Rough figures, taken from calculations and perturbed at random

According to approximate r2SCAN, vacancy-assisted Re on Ta sites (with V_Ta) in TaN (P-6m2) (WC-type) has an energy barrier for diffusion (excluding formation) (within the (0 0 1) plane) of 3.37 eV.
According to approximate r2SCAN, substitutional W on the Ti sublattice diffusing with a Ti vacancy in Ti (P63/mmc) (hcp) has a hopping barrier for long-range diffusion (within the (0 0 1) plane) of 0.56 eV.